Surrogate-model predictions (not calculations).

formula; space group; case; theory; result
TiRuO4; P-421m, tetragonal; -; ML-HSE; static dielectric constant ε0 88
RbCsGeSe3; P-1, triclinic; -; ML-HSE; estimated energy gap 2.64 eV
Rb7H5Se; Cmcm; (130) surface; ML-r²SCAN; ionization potential 2.92 eV
manganese in nickel at 550 K; -; -; ML-r²SCAN; intergranular segregation free energy -0.21 eV